Compound; Symmetry; Functional; Result
ML BiOBr/Ir (111) interface; -; ML-r2SCAN+rVV10; unrelaxed W_sep 0.44 J/m²
KAgF2 (potassium silver fluoride); P6_3/mmc; ML-r2SCAN+rVV10; mh* 7.9 m0